Estimated by a model fitted to DFT

Hf$_2$S(0001)/WSe$_2$(0001) interface; ML-r²SCAN+rVV10 (remark: this method failed a lab check: work of separation); work of separation 2.03 J/m²
Zn(0001)/MoB$_2$(01−12) interface; ML-r²SCAN+rVV10 (remark: this method has passed no lab check, and failed one on pairs that react); work of separation 2.53 J/m²
Pt$_3$Si(10-1)/WS$_2$(0001) interface; ML-r²SCAN+rVV10 (remark: this method failed a lab check: work of separation); work of separation 0.59 J/m²
Fm-3m Ni(100) on P4/mmm PdHg(101); ML-r²SCAN+rVV10; work of separation 3.28 J/m²
TmN(100)/CsHgF$_3$(100) interface; ML-r²SCAN+rVV10; work of separation 2.32 J/m²
hexagonal Co(0001)/RuAl(110) interface; ML-r²SCAN+rVV10; work of separation 4.12 J/m²
P4/nmm LaOF(100) on F-43m TiPtGe(100); ML-r²SCAN+rVV10; work of separation 1.32 J/m²
Pd(111)/RbTmS$_2$(0001) interface; ML-r²SCAN+rVV10 (remark: this method failed a lab check: work of separation); work of separation 0.51 J/m²
SmRh(100)/W$_2$C(010) interface; ML-r²SCAN+rVV10; work of separation 4.72 J/m²
R-3m Sr2NI(11-20) on Fd-3m Si(111); ML-r²SCAN+rVV10; work of separation 1.61 J/m²
I4/mcm W2B(211) on P-6m2 WN(10-10); ML-r²SCAN+rVV10; work of separation 2.96 J/m²
NbP(001)/Si(111) interface; ML-r²SCAN+rVV10 (remark: this method failed a lab check: work of separation); work of separation 3.77 J/m²
Im-3m Ra(110) on Pm-3n W(100); ML-r²SCAN+rVV10; work of separation 1.95 J/m²
Pm-3m NbO(110) on Pm-3m YPd3(110); ML-r²SCAN+rVV10; work of separation 3.39 J/m²
cubic TaN(100)/RhSi(100) interface; ML-r²SCAN+rVV10; work of separation 2.38 J/m²
TaN(10-10) (P-6m2)/FeCo(110) interface; ML-r²SCAN+rVV10; work of separation 3.04 J/m²
MgB$_2$(10-11)/Ta$_5$B$_6$(010) interface; ML-r²SCAN+rVV10; work of separation 4.17 J/m²
NiGe(001)/ZrTe(11-20) interface; ML-r²SCAN+rVV10; work of separation 1.84 J/m²
TiO(20-1)/Mo(100) interface; ML-r²SCAN+rVV10; work of separation 3.07 J/m²
P4/mcc NbTe4(100) on P42/mnm CrO2(110); ML-r²SCAN+rVV10; work of separation 0.78 J/m²
ZrPtGe(001)/La$_4$O$_4$Se$_3$(100) interface; ML-r²SCAN+rVV10 (remark: this method failed a lab check: work of separation); work of separation 1.61 J/m²
Fm-3m Ni(110) on P2/c InTaO4(110); ML-r²SCAN+rVV10 (remark: this method failed a lab check: work of separation); work of separation 1.57 J/m²
ZnO$_2$H$_2$(001)/BaTe(100) interface; ML-r²SCAN+rVV10; work of separation 1.15 J/m²
Nb$_3$B$_2$(110)/TaC(100) interface; ML-r²SCAN+rVV10; work of separation 3.85 J/m²